ML-r²SCAN predicts that ordered TbIn0.5Al0.5 (P4/mmm, tetragonal) has an imaginary part of the dielectric constant due to interband transitions at 0.75 eV of 17.4.

ML-r²SCAN gives GdPd3As2 (C2/m) an imaginary part of the dielectric constant due to interband transitions at 0.75 eV of 44.3.

ML-r²SCAN gives Cu6CrTaS8 (P-4m2, tetragonal) an imaginary part of the dielectric constant due to interband transitions at 0.75 eV of 0.74.

ML-r²SCAN predicts that Sr3Zn4In2 (C2/m, monoclinic) has an imaginary part of the dielectric constant due to interband transitions at 0.75 eV of 39.1.

ML-r²SCAN predicts that CaPt3 (R-3m) has an imaginary part of the dielectric constant due to interband transitions at 0.75 eV of 60.

ML-r²SCAN predicts that Y4MgZnAl2 (R-3m, rhombohedral) has an imaginary part of the dielectric constant due to interband transitions at 0.75 eV of 11.9.

ML-r²SCAN gives CoMo6Ge6 (P6/mmm, hexagonal) an imaginary part of the dielectric constant due to interband transitions at 0.75 eV of 54.

ML-r²SCAN predicts that Si6IrRh2 (Fm-3m, cubic) has an imaginary part of the dielectric constant due to interband transitions at 0.75 eV of 36.4.

ML-r²SCAN predicts that TaNiRuB (Pmmm) has an imaginary part of the dielectric constant due to interband transitions at 0.75 eV of 35.9.

ML-r²SCAN predicts that Sc2Pd3CuAs4 (P-4m2, tetragonal) has an imaginary part of the dielectric constant due to interband transitions at 0.75 eV of 42.0.

ML-r²SCAN predicts that Zr6Sc3Ta10Nb3N6 (P4/mmm, tetragonal) has an imaginary part of the dielectric constant due to interband transitions at 0.75 eV of 56.

ML-r²SCAN gives NdMn2Co2Ag (P2/m, monoclinic) an imaginary part of the dielectric constant due to interband transitions at 0.75 eV of 44.9.

ML-r²SCAN gives Mo12InAl3 (Pmmm) an imaginary part of the dielectric constant due to interband transitions at 0.75 eV of 64.

ML-r²SCAN gives CaYZrGe2 (C2/m) an imaginary part of the dielectric constant due to interband transitions at 0.75 eV of 22.1.

ML-r²SCAN gives V2Zn9In (P4/mmm, tetragonal) an imaginary part of the dielectric constant due to interband transitions at 0.75 eV of 37.7.

ML-r²SCAN predicts that Ag6PtRhAu6 (P-62m) has an imaginary part of the dielectric constant due to interband transitions at 0.75 eV of 49.9.

ML-r²SCAN gives Ti3W13 (R-3m, rhombohedral) an imaginary part of the dielectric constant due to interband transitions at 0.75 eV of 48.7.

ML-r²SCAN gives NbNi6Ga (P4/mmm, tetragonal) an imaginary part of the dielectric constant due to interband transitions at 0.75 eV of 42.2.

ML-r²SCAN predicts that Hf2AlGe3 (Amm2, orthorhombic) has an imaginary part of the dielectric constant due to interband transitions at 0.75 eV of 32.3.

ML-r²SCAN gives La6CoIr2Al (R3, rhombohedral) an imaginary part of the dielectric constant due to interband transitions at 0.75 eV of 48.8.

ML-r²SCAN gives Y8Ge3PSe4 (R-3m) an imaginary part of the dielectric constant due to interband transitions at 0.75 eV of 1.95.

ML-r²SCAN predicts that Pd2InGa2 (P63/mmc) has an imaginary part of the dielectric constant due to interband transitions at 0.75 eV of 30.6.

ML-r²SCAN gives Mo3O2 (R-3c) an imaginary part of the dielectric constant due to interband transitions at 0.75 eV of 41.3.

ML-r²SCAN predicts that Ca3Nb3Zn2BiPd6 (C2/m, monoclinic) has an imaginary part of the dielectric constant due to interband transitions at 0.75 eV of 37.2.

ML-r2SCAN+rVV10 predicts that La8Si3Te4Se (R-3m, rhombohedral) has an imaginary part of the dielectric constant due to interband transitions at 0.75 eV of 1.70.

ML-r²SCAN predicts that NiPt3B2 (C2/m, monoclinic) has an imaginary part of the dielectric constant due to interband transitions at 0.75 eV of 35.9.

ML-r²SCAN predicts that Ti2RhSr (P4/mmm, tetragonal) has an imaginary part of the dielectric constant due to interband transitions at 0.75 eV of 37.0.

ML-r²SCAN gives Y21Ti7Ag15Sn15Ir14Au2 (I-4m2, tetragonal) an imaginary part of the dielectric constant due to interband transitions at 0.75 eV of 32.9.

ML-r²SCAN predicts that Co3IrAl4 (P4/mmm) has an imaginary part of the dielectric constant due to interband transitions at 0.75 eV of 27.3.

ML-r²SCAN gives InOs (Pm-3m, cubic) an imaginary part of the dielectric constant due to interband transitions at 0.75 eV of 17.6.

ML-r²SCAN gives ordered Ba0.75Sr0.25Al (P4/mmm, tetragonal) an imaginary part of the dielectric constant due to interband transitions at 0.75 eV of 28.8.

ML-r²SCAN predicts that Sc2Pt2Si3Sn (Cm, monoclinic) has an imaginary part of the dielectric constant due to interband transitions at 0.75 eV of 28.8.